Surrogate-model predictions

Formula & Space group & Case & Functional & Remark & Result \\
\hline
α-aluminum oxide & R-3c & Ga-In pair ($\mathrm{Ga_{Al}}$–$\mathrm{In_{Al}}$) & ML-predicted HSE06 & - & pairing energy (isolated defects minus complex) for neutral pair from neutral constituents 0 eV \\
cadmium telluride (CdTe) & - & B-F pair ($\mathrm{B_{Cd}}$–$\mathrm{F_{Te}}$) & ML-predicted HSE06 & - & pairing energy (isolated defects minus complex) for ($\mathrm{B_{Cd}}$–$\mathrm{F_{Te}}$)$^{+2}$ formed from $\mathrm{B_{Cd}}^{+1}$ + $\mathrm{F_{Te}}^{+1}$ -0.05 eV \\
α-quartz SiO2 & P3221 & C on O's site next to interstitial Cr & ML-estimated HSE06 & - & pairing energy (isolated defects minus complex) for ($\mathrm{C_{O}}$–$\mathrm{Cr_{i}}$)$^{0}$ formed from $\mathrm{C_{O}}^{0}$ + $\mathrm{Cr_{i}}^{0}$ 3.69 eV \\
3C-silicon carbide & F-43m & Cl-Sb pair ($\mathrm{Cl_{C}}$–$\mathrm{Sb_{Si}}$) & ML-estimated HSE06 & shallow levels aren't counted & (0/+1) defect level above the top of the valence band 2.12 eV \\
aluminum nitride (AlN) & - & Ti substituting for Al paired with interstitial vanadium & surrogate HSE06 & - & pairing energy (isolated defects minus complex) for neutral pair from neutral constituents 1.28 eV \\
c-boron nitride & - & vacancy-K pair ($\mathrm{V_{N}}$–$\mathrm{K_{i}}$) & ML-predicted HSE06 & - & pairing energy (isolated defects minus complex) for ($\mathrm{V_{N}}$–$\mathrm{K_{i}}$)$^{+1}$ formed from $\mathrm{V_{N}}^{0}$ + $\mathrm{K_{i}}^{+1}$ 1.78 eV \\
diamond-cubic Ge & Fd-3m & Si on Ge's site next to interstitial Cu & ML-predicted HSE06 & - & pairing energy (isolated defects minus complex) for Fermi level in the middle of the gap 0.04 eV \\
IGZO (InGaZnO$_{4}$) & P2/m & Y-Na pair ($\mathrm{Y_{Ga}}$–$\mathrm{Na_{i}}$), chemically ordered alloy & estimated HSE06 & - & pairing energy (isolated defects minus complex) for Fermi level in the middle of the gap 0.11 eV \\